Output of a DFT surrogate for materials that may not exist (not simulated directly).

With ML-r2SCAN, we obtain for ZrScAuIn (F-43m) an interband ε2 at 5 eV of 10. Calculations on hexagonal Ca3Si3Sn8Pt24 (P63mc) with ML-r2SCAN yield an interband ε2 at 5 eV of 7.6. Calculations on Ti2Te3 (R-3) with ML-r²SCAN+rVV10 yield an interband ε2 at 5 eV of 8.4. With ML-r²SCAN+rVV10, we obtain for monoclinic Hg5Br2 (C2/m) an interband ε2 at 5 eV of 4.6. With ML-r2SCAN, we obtain for trigonal Pd9Ni2Cr12YSr2 (P-31m) an interband ε2 at 5 eV of 6.6. Calculations on Nb2Rh3Ga (P63/mmc) with ML-r2SCAN yield an interband ε2 at 5 eV of 9. With ML-r2SCAN, we obtain for monoclinic Sn4Cu5Ca6Ge6S4 (C2/m) an interband ε2 at 5 eV of 7.5. With ML-r²SCAN+rVV10, we obtain for orthorhombic Sb3Se4 (Cmmm) an interband ε2 at 5 eV of 3.5.